Formula, Symmetry, Method, ε2 at 0.5 eV excluding the intraband (Drude) term
YNi4As8, I4/mmm, ML-r2SCAN, 76
FeSiAl2, P4/mmm, ML-r2SCAN, 23.8
CaY2Sn2, P4/nmm, ML-r2SCAN, 22.5
Na3Al6Ni9C5, P2_1/c, ML-r2SCAN, 49
Zr2InSi2, P4/mbm, ML-r2SCAN, 49
TlCu2F4, C2/c, ML-r2SCAN, 1.20
NbCuBi2Sb7Rh2O4, Fd-3m, ML-r2SCAN, 27.0
RuRh5, Cmmm, ML-r2SCAN, 190
V4Co, R-3m, ML-r2SCAN, 94
Ho2MgAl2Ni3Ru, F-43m, ML-r2SCAN, 77
Ca4PdPt2Ag, R-3m, ML-r2SCAN, 20.8
Nb5Ru6Pu, Immm, ML-r2SCAN, 85
Y2Ag2In3, C2/m, ML-r2SCAN, 61
SPt4In6, P-6m2, ML-r2SCAN, 87
LaPtIn, F-43m, ML-r²SCAN+rVV10, 62
Sc5AgHg2, I4/mcm, ML-r2SCAN, 73